Machine-learning estimates, not calculations

We ran ML-estimated r²SCAN+rVV10 on a film of hexagonal NiSb (10-10) on TaN (10-10) [P-6m2] and found that its work of separation is 0.72 J/m².
We ran ML-estimated r²SCAN+rVV10 on a film of trigonal SnS2 (0001) on hexagonal ZnS (0001)A and found that its work of separation is 0.31 J/m².
When a film of tetragonal ScPO4 (100) on hexagonal WSe2 (0001) is calculated with ML-estimated r²SCAN+rVV10, the work of separation is 0.32 J/m².
We ran ML-estimated r²SCAN+rVV10 on Im-3m Ta(100) on Cmcm BaZnOS(010) (remark: this method failed a lab check: work of separation) and found that its work of separation is 1.19 J/m².
We ran ML-estimated r²SCAN+rVV10 on Fm-3m VH2(111) on Pm-3m LaAlO3(110) (remark: this method failed a lab check: work of separation) and found that its work of separation is 1.23 J/m².
When a Re (0001)/MgWO4 (010) (wolframite structure) stack is calculated with ML-estimated r²SCAN+rVV10 (remark: this method failed a lab check: a work of adhesion's change between two substrates), the work of separation is 1.1 J/m².
We ran ML-estimated r²SCAN+rVV10 on a film of hexagonal Na3As (0001) on cubic BaF2 (111) and found that its work of separation is 0.43 J/m².
We ran ML-estimated r²SCAN+rVV10 on a film of cubic LaMg (100) on hexagonal LiPd (10-10) and found that its work of separation is 2.83 J/m².
When a film of M'-GdTaO4 (001) on rhombohedral ZnSnF6 (01-12) is calculated with ML-estimated r²SCAN+rVV10, the work of separation is 1.22 J/m².
When a film of Pu2C3-type Y2C3 (100) on cubic ZnAl2O4 (100) is calculated with ML-estimated r²SCAN+rVV10 (remark: this method failed a lab check: work of separation), the work of separation is 2.82 J/m².
We ran ML-estimated r²SCAN+rVV10 on a film of tetragonal CoPt (001) on trigonal Ta2C (0001) and found that its work of separation is 6.09 J/m².
When a film of delafossite PtCoO2 (0001) on tetragonal Nb5Si3 (101) is calculated with ML-estimated r²SCAN+rVV10, the work of separation is 6.3 J/m².
When I4/mmm In(001) on P-3m1 HfSe2(0001) is calculated with ML-estimated r²SCAN+rVV10 (remark: this method failed a lab check: work of separation), the work of separation is 0.41 J/m².
We ran ML-estimated r²SCAN+rVV10 on a film of body-centered tetragonal In (110) on antifluorite Rh2P (110) and found that its work of separation is 2.54 J/m².
When a film of tetragonal AgAlS2 (101) on orthorhombic PdSe2 (001) is calculated with ML-estimated r²SCAN+rVV10, the work of separation is 0.38 J/m².
We ran ML-estimated r²SCAN+rVV10 on Ca(001) on LiF(110) (rock salt structure) (remark: this method failed a lab check: a work of adhesion's change between two substrates) and found that its work of separation is 0.58 J/m².
When Pnma TiSi(001) on C2/m TaTe2(20-1) is calculated with ML-estimated r²SCAN+rVV10, the work of separation is 1.29 J/m².
When Cmc21 K2S3(100) on I4/mmm La2O2Te(101) is calculated with ML-estimated r²SCAN+rVV10, the work of separation is 0.44 J/m².
When a film of orthorhombic SrZrO3 (001) on cubic CdS (110) is calculated with ML-estimated r²SCAN+rVV10, the work of separation is 1.18 J/m².
We ran ML-estimated r²SCAN+rVV10 on P63/mmc Mg(10-11) on Cmc21 Ag2GeS3(010) (remark: this method failed a lab check: work of separation) and found that its work of separation is 1.65 J/m².
When a film of hexagonal Ru (0001) on rhombohedral RbSmO2 (0001) is calculated with ML-estimated r²SCAN+rVV10 (remark: this method failed a lab check: work of separation), the work of separation is 0.49 J/m².
When a film of cubic ZrRu (111) on rhombohedral PtTe (0001) is calculated with ML-estimated r²SCAN+rVV10, the work of separation is 2.45 J/m².
When a film of orthorhombic PdSi (011) on trigonal SrMg2N2 (10-11) is calculated with ML-estimated r²SCAN+rVV10 (remark: this method failed a lab check: work of separation), the work of separation is 1.95 J/m².
We ran ML-estimated r²SCAN+rVV10 on Fm-3m ScSe(100) on Pnma InSbS3(001) (remark: this method failed a lab check: work of separation) and found that its work of separation is 0.7 J/m².
When a Cu3Au (111)/C (001) (diamond structure) stack is calculated with ML-estimated r²SCAN+rVV10 (remark: this method failed its lab check), the work of separation is 2.32 J/m².
We ran ML-estimated r²SCAN+rVV10 on a film of hexagonal LaSeF (10-10) on trigonal Pr2O2Se (01-11) and found that its work of separation is 0.77 J/m².
We ran ML-estimated r²SCAN+rVV10 on a film of fcc Co (100) on cubic HoTl (111) and found that its work of separation is 2.92 J/m².
We ran ML-estimated r²SCAN+rVV10 on a film of tetragonal WSi2 (101) on cubic Cs2GeF6 (110) (remark: this method failed a lab check: work of separation) and found that its work of separation is 0.49 J/m².
We ran ML-estimated r²SCAN+rVV10 on a film of tetragonal WSi2 (001) on rhombohedral Ti5Al2C3 (0001) and found that its work of separation is 4.7 J/m².
When Pm-3m ThRh3(100) on P42/mnm RuO2(100) is calculated with ML-estimated r²SCAN+rVV10, the work of separation is 3.28 J/m².
When a film of cubic ScPd3 (100) on cubic Si (100) is calculated with ML-estimated r²SCAN+rVV10 (remark: this method failed a lab check: work of separation), the work of separation is 4.57 J/m².
When a film of tetragonal Pt3Ge (101) on trigonal SrMg2Bi2 (0001) is calculated with ML-estimated r²SCAN+rVV10 (remark: this method failed a lab check: work of separation), the work of separation is 1.78 J/m².